# Approximate values from a learned model for possibly hypothetical materials (not first-principles results)

The (001) surface of NaBe2CoB8S16 in P-1 was studied in ML-r2SCAN+rVV10, where its IP equals 5.39 eV.
Within ML-r2SCAN+rVV10, rhombohedral K2TlLaI6 in R3 is found to have an estimated Eg of 3.29 eV.
Within ML-r2SCAN+rVV10 with HSE06 band edges, Cu3Au (111) on Sr-terminated strontium hafnate (101) is found to have an electron injection barrier of 2.76 eV.
Within ML-r2SCAN with HSE06 band edges, niobium monoxide deposited on silicon (100), with Ga segregated at the interface (remark: this method failed a lab check) is found to have an electron injection barrier of 0.49 eV.
palladium (001) on Al-terminated titanium aluminum carbide 312 (0001) was studied in ML-r2SCAN+rVV10 (remark: this method failed a lab check), where its interface separation energy equals 4.82 J m⁻².
Within ML-DD-RSH-CAM, a Vac_Se center in tetragonal Be2TeSe in I-42d (remark: further charges may be stable) is found to have a (+/0) charge transition level above the VBM of 1.79 eV.
Within ML-r2SCAN and HSE06, LuBi2O4Br in P4/mmm is found to have a static dielectric constant of 22.8.
Within ML-r2SCAN+rVV10 with HSE06 band edges, Fd-3m Ge(110) on R-3m NaHoS2(0001) (remark: 4f levels left out) is found to have a valence band offset ΔEv (positive if lower in NaHoS2) of 0.35 eV.
A pair of Cu_Zr and Zr_Cu antisite defects in rhombohedral ZrScCuGe4 in R-3 (charge: 0) was studied in ML-r2SCAN, where its ΔE for site exchange of a nearby atom pair equals 1.83 eV.
A Vac_As^{0} center in rhombohedral In4As3 in R-3m (As-rich) was studied in ML-r2SCAN+rVV10, where its defect formation enthalpy ΔHf equals 1.46 eV.
Within ML-r2SCAN, the (010) surface of SmSnO2N in Pmn21 is found to have an energy of fluorine adsorption with the regularized-restored SCAN (r²SCAN) functional of -0.19 eV.
Within ML-r2SCAN+rVV10 with HSE06 band edges, the tungsten disulfide (0001) (P6_3/mmc)/magnesium aluminate (110) (Fd-3m) interface is found to have a valence band offset ΔEv (positive if lower in MgAl2O4) of 2.36 eV.